formula, functional, remark, formation energy [eV/atom]
amorphous In₄₃Sb₆Te₂₃Se₂₈ (at.%), ML-r2SCAN+rVV10, a learned potential made the glass, -0.4
W₅₉Zr₄₁ glass (at.%), ML-r²SCAN, a learned potential made the glass, 0.3
amorphous (ZrO₂)₀.₃₉(BaO)₀.₂₉(TiO₂)₀.₁₈(WO₃)₀.₁₄, ML-r2SCAN+rVV10, a learned potential made the glass, -3.3
amorphous Hf59Nb41 oxide, ML-r2SCAN+rVV10, a learned potential made the glass, -3.3
"amorphous Si₁₉B₁₁C₇₀ (at.%, 2.629 g/cc)", ML-r2SCAN+rVV10, a learned potential made the glass, 0.5
amorphous Si67H26C7 at 2.381 g/cm³, ML-r2SCAN+rVV10, a learned potential made the glass, 0.2
amorphous (Al₂O₃)₀.₄₆(GeO₂)₀.₄₂₃(CaO)₀.₁₁₇, ML-r2SCAN+rVV10, a learned potential made the glass, -2.7
amorphous In₈Sb₉₂ (at.%), ML-r2SCAN+rVV10, a learned potential made the glass, 0.1
amorphous (WO₃)₀.₆₈₄(Al₂O₃)₀.₂₁₇(B₂O₃)₀.₀₉₉, ML-r2SCAN+rVV10, a learned potential made the glass, -2.5
amorphous As₁₂Te₃₄Se₅₄ (at.%), ML-r2SCAN+rVV10, a learned potential made the glass, 0.1
Ni₅₂Co₃₁B₁₇ glass (at.%), ML-r²SCAN, a learned potential made the glass, 0.0
amorphous Si41P31B28 oxide, ML-r2SCAN+rVV10, a learned potential made the glass, -2.6
amorphous (SiO₂)₀.₄₇₄(B₂O₃)₀.₁₅₆(BaO)₀.₂₄₃(GeO₂)₀.₁₂₇, ML-r2SCAN+rVV10, a learned potential made the glass, -2.8
amorphous Ti₀.₆₇Si₀.₃₃O₁.₁₂₈N₀.₅₈₁, ML-r2SCAN+rVV10, a learned potential made the glass, -2.5
amorphous Ge₅₃As₆Te₄₁ (at.%), ML-r2SCAN+rVV10, a learned potential made the glass, 0.1
amorphous (SnO₂)₀.₇₆₇(SiO₂)₀.₁₉₇(Ga₂O₃)₀.₀₃₆, ML-r2SCAN+rVV10, a learned potential made the glass, -1.9